W3Re/a-SiO2 / ML-r2SCAN (remark: a learned potential made the glass) / unrelaxed W_sep 1.85 J m-2
BiOI(001) grown on GaAs(100), coincidence cell 2 / ML-r2SCAN+rVV10 with HSE06 band edges / valence band offset ΔEv (positive if lower in GaAs) -2.42 eV
BeAl4TeO10 (Cm) / ML-HSEsol / E_form -2.59 eV per atom
Y2Te4O11 (Pmc2_1) / ML-r2SCAN / clamped-ion permittivity ε∞ computed with the r2SCAN functional 4.31
Sr2NiWO6 (P2_1/c), (0 0 1) facet, from the bulk band edges / ML-HSE06 / ionization potential 5.11 eV
Hg0.5Mg0.5Se/Cd0.4375Mg0.5625S on GaAs(001) / ML-HSE06+SOC (remark: this method failed a lab check) / valence band offset ΔEv (positive if lower in Cd0.4375Mg0.5625S) 1.16 eV
La4Pr6Cu5O20 (P-31m) / ML-HSE06 / optical permittivity ε_opt 4.63
MoTe2 (P-6m2), arsenic replacing molybdenum (AsMo), growth conditions giving the lowest defect formation energy / ML-r2SCAN+rVV10 with HSE06 band edges (remark: further charges may be stable) / defect formation energy at mid-gap 2.39 eV
Rb2InHCl6 (Cm) / ML-r2SCAN+rVV10 / effective hole mass 3.7 m0
LaPd3(100)/Ba2CaWO6(110) / ML-r2SCAN+rVV10 (remark: this method failed a lab check) / ideal work of separation 1.91 J m-2
ZnSeTe (Te fraction 0.6875)–InPSb (Sb fraction 0.1875) heterointerface grown on InSb(001) / ML-HSE06+SOC (remark: this method failed a lab check) / conduction band offset ΔEc (positive if lower in ZnSe0.3125Te0.6875) -0.68 eV
Ta4Os2C (Fd-3m) / ML-r2SCAN, quasi-harmonic to first order / average linear CTE at 300 K (r2SCAN) 5.4 10⁻⁶/K
Ru(0001) bonded to Ga2O3(100) (β-gallia type) / ML-r2SCAN+rVV10 with HSE06 band edges / φBn 0.56 eV
ZnCrNiPt (Pnma) / ML-r2SCAN / modulus of rigidity 72 GPa
BaGd2ZnO5 (P2_1) / ML-r2SCAN / electron effective mass m* 0.90 m0
Li3Mg2Ga9GeSb6S9 (C2/c) / ML-HSE06 / estimated band-gap energy 1.31 eV